Estimates for ideal, clean interfaces

| Formula | Method | Remark | Work of separation [J m⁻²] |
|---|---|---|---|
| P63/mmc AuSn(10-11) on Pnnm Pd2B(110) | estimated r2SCAN+rVV10 | - | 2.28 |
| Ti (0001)/CaMg2N2 (0001) | estimated r2SCAN+rVV10 | this method failed a lab check: work of separation | 1.67 |
| Nb2GaC (0001)/ScGe2 (010) | estimated r2SCAN+rVV10 | - | 4.53 |
| Au (110)/CaPtF6 (01-12) | estimated r2SCAN+rVV10 | this method failed a lab check: work of separation | 0.61 |
| HfC (001)–Rh (111) interface | estimated r2SCAN+rVV10 | this method has passed no lab check, and failed one on pairs that react | 3.8 |
| Mn5Ge3 (10-10)/VB2 (10-11) | estimated r2SCAN+rVV10 | - | 2.73 |
| Re (0001)/Mg2Sn (110) | estimated r2SCAN+rVV10 | this method failed a lab check: work of separation | 2.48 |
| NaScO2 (0001)/PtF4 (010) | estimated r2SCAN+rVV10 | - | 1.53 |
| CrSb (0001)/CaCd2Sb2 (0001) | estimated r2SCAN+rVV10 | this method failed a lab check: work of separation | 1.25 |
| TiAl (001)/CuBS2 (110) | estimated r2SCAN+rVV10 | this method failed a lab check: work of separation | 3.17 |
| BaO-terminated BaSnO3 (001)–Ni (001) interface | estimated r2SCAN+rVV10 | this method failed a lab check: a work of adhesion's change between two substrates | 1.02 |
| Ta2GaC (0001)/Pd7Se2 (10-1) | estimated r2SCAN+rVV10 | - | 4.66 |
| TaN (10-10) [P-6m2]/BaH2 (100) | estimated r2SCAN+rVV10 | this method failed a lab check: work of separation | 1.29 |
| R-3m Sb(0001) on P-421m BaSe3(100) | estimated r2SCAN+rVV10 | this method failed a lab check: work of separation | 0.44 |
| I41md NbAs(001) on C2/m ZnV2O6(201) | estimated r2SCAN+rVV10 | this method failed a lab check: work of separation | 3.24 |
| Cd (0001)/PdGa (100) | estimated r2SCAN+rVV10 | - | 1.65 |
| V6C5 (0001)/Bi2Te3 (0001) | estimated r2SCAN+rVV10 | this method failed a lab check: work of separation | 1.14 |
| P42/mnm MgF2(110) on Fd-3m Ag2MoO4(110) | estimated r2SCAN+rVV10 | - | 0.6 |
| P212121 As2O5(100) on Pm-3m CsPbBr3(100) | estimated r2SCAN+rVV10 | - | 0.89 |
| P63/mmc ScTe(10-10) on P63/mcm Hf5Si3(0001) | estimated r2SCAN+rVV10 | - | 1.55 |
| ScSi (111)/GaAs (110) | estimated r2SCAN+rVV10 | this method failed a lab check: work of separation | 1.31 |
| WN (0001)/NbAs (001) | estimated r2SCAN+rVV10 | - | 5.48 |
| Ta2B (001)/SrCuAs (10-10) | estimated r2SCAN+rVV10 | this method failed a lab check: work of separation | 2.37 |
| Pt3Te4 (0001)/Ru (0001) | estimated r2SCAN+rVV10 | - | 2.2 |
| cubic CuI (111)A/MoSe2 (0001) | estimated r2SCAN+rVV10 | - | 0.23 |
| I4/mmm ZrAl3(101) on Pm-3m TiTc(100) | estimated r2SCAN+rVV10 | - | 4.65 |
| B-terminated AlB2 (0001)–Ti (0001) interface | estimated r2SCAN+rVV10 | this method has passed no lab check, and failed one on pairs that react | 6.42 |
| V6C5 (0001)/Bi4Te3 (10-14) | estimated r2SCAN+rVV10 | this method failed a lab check: work of separation | 1.78 |
| LaCu2 (0001)/Nb3Ge (111) | estimated r2SCAN+rVV10 | - | 3.89 |
| SrRuO3 (010)/MgGeP2 (100) | estimated r2SCAN+rVV10 | this method failed a lab check: work of separation | 2 |
| P63/mmc PtSn(10-10) on Pm-3n Nb3Au(100) | estimated r2SCAN+rVV10 | - | 3.18 |
| CaPtO3 (010)/YVO4 (100) | estimated r2SCAN+rVV10 | - | 1.18 |